| Compound | Space group | System | Method | Result |
|---|---|---|---|---|
| Ca<sub>2</sub>OsO<sub>6</sub> | P4<sub>2</sub>/mnm | at 300 K | ML-r2SCAN meta-GGA | lattice heat diffusivity 1.95 mm²/s |
| Zr<sub>2</sub>RuPt | Amm2 | - | ML-r2SCAN meta-GGA | atomization energy per atom with SOC 6.46 eV per atom |
| CuAu<sub>3</sub> | P4/mmm | - | ML-r2SCAN meta-GGA | D(E<sub>F</sub>) 0.278 per eV per atom |
| K<sub>2</sub>Sr<sub>8</sub>Te<sub>9</sub> | R-3m | - | ML-r²SCAN+rVV10 | elastic stiffness constant C<sub>13</sub> 19 GPa |